Estimates, from a fitted model

ML-estimated band gap [eV]
P1 Rb1 Se4 Sn1 is 1.94
Sr<sub>2</sub>Ni<sub>0.87</sub>Mg<sub>0.13</sub>WO<sub>6</sub> is 3.18
Sn<sub>0.38</sub>W<sub>0.62</sub>S<sub>2</sub> is 1.30
Na<sub>1.97</sub>Rb<sub>0.03</sub>Hg<sub>2</sub>Se<sub>3</sub> is 1.74
Bi8 Sn5 Te24 Tl4 is 0.19
In<sub>0.1</sub>Ga<sub>0.9</sub>P is 2.24
Ba5 Cd4 O21 Yb8 is 3.68
Cd3PSe4Cl is 2.35